Task: estimate the ML-r²SCAN result for WGe2 on 4H-SiC(000-1).
Answer: interface energy 2.06 J/m²

Q: What does ML-r²SCAN give for AlGaAs$_2$(001) contacted by YIn$_3$?
A: The interface energy is 0.12 J/m².

Q: What does ML-r²SCAN give for AlN(0001) contacted by Y$_3$Si$_5$?
A: The interface energy is 1.44 J/m².

Task: estimate the ML-r²SCAN result for Si(110) contacted by ScAs, with interfacial N.
Answer: interface energy 0.66 J/m²

Task: estimate the ML-r²SCAN result for BeTe(110) contacted by HfAl$_3$.
Answer: interface energy 1.07 J/m²

Q: What does ML-r²SCAN give for PtIn2 on ZnS(110)?
A: The interface energy is 1.02 J/m².

Q: What does ML-r²SCAN give for ZnO(10$\bar{1}$0) contacted by TaGe$_2$?
A: The interface energy is 1.19 J/m².

Task: estimate the ML-r²SCAN result for Ti4P3 on 3C-SiC(001).
Answer: interface energy 2.21 J/m²

Task: estimate the ML-r²SCAN result for Pd5In3 on ZnS(001).
Answer: interface energy 1.08 J/m²

Task: estimate the ML-r²SCAN result for GaN(000$\bar{1}$) contacted by Mo$_3$Si.
Answer: interface energy 1.76 J/m²

Task: estimate the ML-r²SCAN result for InAlAs$_2$(001) contacted by ScGa$_3$.
Answer: interface energy 0.18 J/m²

Q: What does ML-r²SCAN give for AlGaN$_2$(000$\bar{1}$) contacted by Ag$_3$Sb?
A: The interface energy is 1.88 J/m².

Q: What does ML-r²SCAN give for BP(110) contacted by LaGe?
A: The interface energy is 0.52 J/m².

Task: estimate the ML-r²SCAN result for LaZn on InGaP2(001).
Answer: interface energy -2.05 J/m²

Q: What does ML-r²SCAN give for GaP(100) contacted by ScPt$_3$?
A: The interface energy is 0.50 J/m².

Q: What does ML-r²SCAN give for PtGe2 on ZnO(000-1)?
A: The interface energy is 1.13 J/m².

Q: What does ML-r²SCAN give for Ge(100) contacted by ZrSi$_2$?
A: The interface energy is 0.51 J/m².

Q: What does ML-r²SCAN give for Ca5Au2 on 6H-SiC(000-1)?
A: The interface energy is 1.40 J/m².

Task: estimate the ML-r²SCAN result for Y3Ge5 on InAs(110).
Answer: interface energy -0.15 J/m²

Task: estimate the ML-r²SCAN result for AlGaN$_2$(0001) contacted by CrB$_2$.
Answer: interface energy 1.93 J/m²

Task: estimate the ML-r²SCAN result for Ga$_2$AsP(110) contacted by Zr$_2$Si.
Answer: interface energy 0.33 J/m²

Task: estimate the ML-r²SCAN result for Si(111) contacted by HfN, with interfacial Se.
Answer: interface energy 0.92 J/m²

Q: What does ML-r²SCAN give for GaAs(100) contacted by MnSi?
A: The interface energy is 2.25 J/m².

Task: estimate the ML-r²SCAN result for diamond(111) contacted by Hf$_2$Pd.
Answer: interface energy 2.39 J/m²

Task: estimate the ML-r²SCAN result for TiRu on GaP(110).
Answer: interface energy 0.98 J/m²

Task: estimate the ML-r²SCAN result for InAlP$_2$(110) contacted by MgRh.
Answer: interface energy -0.15 J/m²

Task: estimate the ML-r²SCAN result for ZnO(0001) contacted by Ni$_2$Ge.
Answer: interface energy 1.42 J/m²

Q: What does ML-r²SCAN give for H-terminated diamond(111) contacted by Ir?
A: The interface energy is 1.87 J/m².

Task: estimate the ML-r²SCAN result for BeTe(001) contacted by Zr$_5$Ge$_3$.
Answer: interface energy 0.55 J/m²

Q: What does ML-r²SCAN give for Si(111) contacted by PtIn$_2$, with interfacial Be?
A: The interface energy is 0.73 J/m².

Q: What does ML-r²SCAN give for AlGaSb$_2$(110) contacted by Zr$_2$Ga?
A: The interface energy is 0.40 J/m².

Task: estimate the ML-r²SCAN result for NbRh on AlGaAs2(001).
Answer: interface energy 0.63 J/m²